## VLiNa2O4 (space group I-4)
ML-DFT (r2SCAN) results
valence-band hole effective mass: 8 m_e

## CuK2P2O7 (space group P-42_1m)
ML-DFT (r2SCAN) results
valence-band hole effective mass: 9 m_e

## Al2Cd2Te5 (space group P-3m1)
ML-HSE06 with spin-orbit coupling where it matters, averaged at 300 K, over all directions results
average hole effective mass (HSE06): 0.7 m_e

## CuHgO5S (space group C2/c)
ML-DFT (r2SCAN) results
valence-band hole effective mass: 5 m_e

## C26H42Cl4N4O (space group P1)
ML-r2SCAN+rVV10 results
valence-band hole effective mass: 17 m_e

## Sr3PuMgBiI9 (space group P21/c)
ML-r2SCAN+rVV10 results
valence-band hole effective mass: 3.0 m_e

## CoTb3O6 (space group Cmc2_1)
ML-DFT (r2SCAN) results
valence-band hole effective mass: 8 m_e

## Sn2Ba3O5Se2 (space group I4/mmm)
ML-r2SCAN+rVV10, averaged at 300 K results
direction-averaged hole mass: 1.1 m_e

## IrBa2SbO6 (space group Fm-3m)
ML-DFT (r2SCAN) results
valence-band hole effective mass: 2.4 m_e

## Mn5V(PO4)6 (space group Cc)
ML-r2SCAN+U results
valence-band hole effective mass: 5 m_e

## SnNa2K3As3 (space group Cmce)
ML-r2SCAN+rVV10 results
valence-band hole effective mass: 1.8 m_e

## NaSeO3F (space group P2_1/c)
ML-DFT (r2SCAN) results
valence-band hole effective mass: 15 m_e